Surrogate-model predictions

Fm-3m Xe(100) on I4/mmm BaO2(001) was studied in ML-r2SCAN+rVV10, where its interfacial work of separation equals 0.18 J m⁻². a Pnma IrSi(011)/P-62m CaAgP(10-10) junction was studied in ML-r2SCAN+rVV10 (remark: this method failed a lab check: work of separation), where its interfacial work of separation equals 2.12 J m⁻².